Estimates, from a fitted model

For each compound: ML-estimated band gap [eV]; ML-estimated room-temperature thermal conductivity [W/(m K)]; ML-estimated volume per atom [Å^3]; ML-estimated characteristic Debye temperature [K]; ML-estimated polycrystalline bulk modulus [gigapascals]
CsPbI0.2Br2.8 | 2.31 0.227 39 118 15
AgBiO2S6 (P-1, triclinic) | 1.79 0.86 21 198 26
Ta0.2Cs0.8CuS6 | 1.69 1.02 25 193 17
In1.9Fe0.1O3 | 3.13 7.5 12.8 420 180
As4Cs7Ta | 1.24 0.492 42 106 15
BaNb1.4Ta0.6V2O11 | 2.26 2.14 15.4 358 64
ErGa3Te6 | 0.72 0.92 31 182 33
Cu2GeSe0.05S2.95 | 1.58 1.76 18.6 326 79